Estimates, from a fitted model

For each compound: ML-estimated characteristic Debye temperature [kelvin]; ML-estimated bulk modulus [GPa]; ML-estimated elastic modulus [gigapascals]; ML-estimated T_m [K]; ML-estimated thermal conductivity [W/(m K)]
BaYZn2.1Cd0.9GaO7 | 379, 118, 130, 1888, 3.54
Mo0.16Ta0.84S2 | 260, 59, 90, 1550, 5.8
BaGe2P3 | 309, 49.0, 73, 1265, 2.92
SnTi3Rb9F23 | 239, 26.3, 34, 825, 0.85
AgPtHf | 262, 164, 180, 1943, 21.6
LuPd2Si | 271, 143, 140, 1793, 11.4
InTlDy | 174, 63, 68, 1287, 15.9
Bi5Al4Hf5 | 213, 90, 110, 1450, 9.5